| formula | symmetry | functional | estimated band-gap energy [eV] |
|---|---|---|---|
| BaAu3Sb2 | C2/m | ML-DFT (r2SCAN) | 0.00 |